Estimates, from a fitted model

For each compound: ML-estimated band gap [electron-volts]; ML-estimated θ_D [kelvins]
monoclinic Al₀.₅Ga₀.₅I₃ [C2/m] 3.0, 103
EuCu2SrSe4 1.3, 211
Ca₀.₄Ba₀.₆La₂Ti₃O₁₀ 3.5, 482
Nd₅P₂O₁₀I 4.0, 337
KCu2O2 [Pnma] 2.1, 279
NiB₂Br₂N₂ 2.6, 277
LiDy₀.₉Tb₀.₁F₄ 10.5, 373
ScInBa₂Se₅ 2.2, 219
K2In2SiSe6 2.5, 169
monoclinic BiMg₆B₃S₁₂ [P2₁/c] 2.5, 330
rhombohedral Ba₂NiTe₀.₉₉W₀.₀₁O₆ [R-3m] 3.3, 356
TeSeN₂Cl₂O 2.6, 162
BiVMnLi₂O₆ 2.0, 349
FeSi₀.₈C₀.₂ 0.07, 613
CdGa₄As₃.₉₉F₀.₀₁S 1.4, 297
BaSb₄S₇ 1.7, 209